According to ML-r²SCANh, ScMnCoAgTe<sub>4</sub> (P-3m1, trigonal) (remark: without LO-TO splitting) has a highest-frequency Γ mode without LO–TO splitting of 238 cm-1.
At the ML-r2SCAN level, La2FeN3 (Cmc21) (remark: without LO-TO splitting) shows a highest-frequency Γ mode without LO–TO splitting of 640 cm-1.
According to ML-r2SCAN, Y<sub>7</sub>Be<sub>7</sub>Nb<sub>2</sub>Al<sub>7</sub>O<sub>33</sub> (P1, triclinic) (remark: without LO-TO splitting) has a highest-frequency Γ mode without LO–TO splitting of 922 cm-1.
According to ML-r²SCAN+rVV10, Sn3In3ZrSe8 (R-3m) (remark: without LO-TO splitting) has a highest-frequency Γ mode without LO–TO splitting of 185 cm-1.
At the ML-r2SCAN level, K<sub>2</sub>TlZnH<sub>5</sub>F<sub>4</sub> (Pnma, orthorhombic) (remark: without LO-TO splitting) shows a highest-frequency Γ mode without LO–TO splitting of 2643 cm-1.
According to ML-r2SCAN, AgMnCrTe<sub>4</sub> (Imma, orthorhombic) (remark: without LO-TO splitting) has a highest-frequency Γ mode without LO–TO splitting of 229 cm-1.
According to ML-r²SCAN+U, barium chromate(V) (C2/c, monoclinic) (remark: without LO-TO splitting) has a highest-frequency Γ mode without LO–TO splitting of 868 cm-1.
According to ML-r²SCAN+U+rVV10, SrTiF<sub>5</sub> (P2<sub>1</sub>/c, monoclinic) (remark: without LO-TO splitting) has a highest-frequency Γ mode without LO–TO splitting of 603 cm-1.
At the ML-r²SCAN+U level, TlMo<sub>2</sub>O<sub>2</sub>Cl<sub>7</sub> (Pmmn, orthorhombic) (remark: without LO-TO splitting) shows a highest-frequency Γ mode without LO–TO splitting of 1065 cm-1.
At the ML-r2SCAN level, Gd<sub>3</sub>SnO (Pm-3m, cubic) (remark: without LO-TO splitting) shows a highest-frequency Γ mode without LO–TO splitting of 336 cm-1.
At the ML-r²SCAN+U level, Sr<sub>4</sub>FePtO<sub>8</sub> (Cmmm, orthorhombic) (remark: without LO-TO splitting) shows a highest-frequency Γ mode without LO–TO splitting of 718 cm-1.
At the ML-r2SCAN level, SrPbSiO<sub>4</sub> (P2<sub>1</sub>2<sub>1</sub>2<sub>1</sub>, orthorhombic) (remark: without LO-TO splitting) shows a highest-frequency Γ mode without LO–TO splitting of 956 cm-1.
According to ML-HSEsol, KMgZnBiSb4 (P41) (remark: without LO-TO splitting) has a highest-frequency Γ mode without LO–TO splitting of 246 cm-1.
At the ML-r²SCANh level, yttrium pyrogermanate (P2<sub>1</sub>, monoclinic) (remark: without LO-TO splitting) shows a highest-frequency Γ mode without LO–TO splitting of 897 cm-1.
At the ML-r²SCANh level, Na3HfWO5 (C2/m) (remark: without LO-TO splitting) shows a highest-frequency Γ mode without LO–TO splitting of 671 cm-1.
According to ML-r2SCAN, C<sub>5</sub>(PO<sub>4</sub>)<sub>3</sub>Br (P6<sub>3</sub>/m, hexagonal) (remark: without LO-TO splitting) has a highest-frequency Γ mode without LO–TO splitting of 1708 cm-1.
According to ML-r²SCAN+rVV10, MgBr<sub>2</sub>·6H<sub>2</sub>O (C2/m, monoclinic) (remark: without LO-TO splitting) has a highest-frequency Γ mode without LO–TO splitting of 3775 cm-1.
At the ML-r²SCANh level, monoclinic calcium gallate (remark: without LO-TO splitting) shows a highest-frequency Γ mode without LO–TO splitting of 797 cm-1.
At the ML-r2SCAN level, K2SrP2O7 (P-1) (remark: without LO-TO splitting) shows a highest-frequency Γ mode without LO–TO splitting of 1171 cm-1.
According to ML-r²SCAN+U, BaCoRhO6 (C2) (remark: without LO-TO splitting) has a highest-frequency Γ mode without LO–TO splitting of 675 cm-1.
At the ML-r2SCAN level, Li3PuAs2Se8 (R-3) (remark: without LO-TO splitting) shows a highest-frequency Γ mode without LO–TO splitting of 322 cm-1.
According to ML-r2SCAN, ScFe<sub>4</sub>P<sub>2</sub> (P4<sub>2</sub>/mnm, tetragonal) (remark: without LO-TO splitting) has a highest-frequency Γ mode without LO–TO splitting of 412 cm-1.
At the ML-r²SCAN+U level, Li5MnGa2Fe2O10 (P-1) (remark: without LO-TO splitting) shows a highest-frequency Γ mode without LO–TO splitting of 670 cm-1.
At the ML-r2SCAN level, ZnTiSb<sub>2</sub> (P6<sub>3</sub>/mmc, hexagonal) (remark: without LO-TO splitting) shows a highest-frequency Γ mode without LO–TO splitting of 252 cm-1.
According to ML-r²SCAN+rVV10, AlInTe<sub>2</sub>S (P2<sub>1</sub>, monoclinic) (remark: without LO-TO splitting) has a highest-frequency Γ mode without LO–TO splitting of 456 cm-1.
At the ML-r2SCAN level, Cu<sub>2</sub>CdSnSe<sub>3</sub>C (P1, triclinic) (remark: without LO-TO splitting) shows a highest-frequency Γ mode without LO–TO splitting of 937 cm-1.
At the ML-r²SCANh level, Si3GePb8O16 (P23) (remark: without LO-TO splitting) shows a highest-frequency Γ mode without LO–TO splitting of 990 cm-1.
According to ML-r²SCAN+rVV10, Y<sub>2</sub>TeS<sub>2</sub> (Immm, orthorhombic) (remark: without LO-TO splitting) has a highest-frequency Γ mode without LO–TO splitting of 305 cm-1.
At the ML-r²SCAN+U level, silver titanate (P6<sub>3</sub>, hexagonal) (remark: without LO-TO splitting) shows a highest-frequency Γ mode without LO–TO splitting of 738 cm-1.
At the ML-r2SCAN level, VAlO<sub>4</sub> (I-4, tetragonal) (remark: without LO-TO splitting) shows a highest-frequency Γ mode without LO–TO splitting of 1031 cm-1.
At the ML-r2SCAN level, FePaO4 (I41md) (remark: without LO-TO splitting) shows a highest-frequency Γ mode without LO–TO splitting of 731 cm-1.
According to ML-r²SCANh, BaThN<sub>2</sub> (R-3m, rhombohedral) (remark: without LO-TO splitting) has a highest-frequency Γ mode without LO–TO splitting of 486 cm-1.